The room-temperature ML-estimated thermal conductivity of CdBiPO5 (C2/m) comes to 1.7 W/(m K).
The room-temperature ML-estimated highest zone-centre phonon frequency of Ca₂YRuO₆ comes to 707 cm⁻¹.